Within ML-r2SCAN+rVV10, the ZrMo2O8(001)/BaSiF6(10-10) interface (remark: this method failed a lab check) is found to have a work per unit area to separate the interface into two free surfaces of 0.51 J/m^2.